Predictions of a model fitted to DFT for possibly hypothetical materials.

Task: estimate the ML-r²SCAN+rVV10 and HSE06 result for orthorhombic EuBr2 (space group Pnma).
Answer: total (electronic + ionic) dielectric constant 8.3

Q: What does ML-r²SCAN and r²SCAN+rVV10 give for orthorhombic BaY2Te4 (space group Pnma)?
A: The total (electronic + ionic) dielectric constant is 15.0.

Q: What does ML-r²SCAN and r²SCAN+rVV10 give for orthorhombic CsBaI3 (space group Cmcm)?
A: The total (electronic + ionic) dielectric constant is 6.7.

Q: What does ML-r²SCAN and r²SCAN+rVV10 give for rhombohedral RbPrS2 (space group R-3m)?
A: The total (electronic + ionic) dielectric constant is 11.8.

Task: estimate the ML-r²SCANh result for CdTiN2 (space group Pna21).
Answer: total (electronic + ionic) dielectric constant 14.0

Q: What does ML-r²SCAN+U, with HSE06's ε∞ give for Nb6Mg3O11 (space group P-3m1)?
A: The total (electronic + ionic) dielectric constant is 12.4.

Q: What does ML-r²SCAN and r²SCAN+rVV10 give for orthorhombic SrNaScSSe2 (space group Pnma)?
A: The total (electronic + ionic) dielectric constant is 15.3.

Q: What does ML-r²SCAN+U and HSE06 give for monoclinic Sm2NiTiO6 (space group P21/c)?
A: The total (electronic + ionic) dielectric constant is 22.3.